Predictions of a model fitted to DFT for real and hypothetical materials (not calculations)

| compound | symmetry | system | method | remark | result |
|---|---|---|---|---|---|
| LiMgGaGe3As6 | Cmmm | - | ML-r²SCAN | - | average volume per atom 23 Å^3/atom |
| ZnScNb2N5 | P-1 | - | ML-r²SCAN | - | predicted bandgap volume deformation potential αV 1.1 eV |
| La5Si | P4/mmm | - | ML-r²SCAN | - | stiffness coefficient c12 20 GPa |
| Sr2LaSc9In6 | R-3 | - | ML-r²SCAN | - | ρ × λ (best axis) 48 ×10⁻¹⁶ Ω m² |
| MgFeCu2 | I-4m2 | - | ML-r²SCAN | - | electrical resistivity times electron MFP 11 ×10⁻¹⁶ Ω m² |
| Ca2ZrPt5O14 | Pbcn | at 300 K | ML-r²SCAN | - | percent of lattice heat conduction due to interband phonon tunneling 3 |
| YRuMg2 | Pnma | - | ML-r²SCAN | - | ρ × λ (worst axis) 31 ×10⁻¹⁶ Ω m² |
| SrPd3Ir2 | P6/mmm | - | ML-r²SCAN | probably metallic, and in good metals electrons carry most of the heat | minimum lattice thermal conductivity 0.72 W/m-K |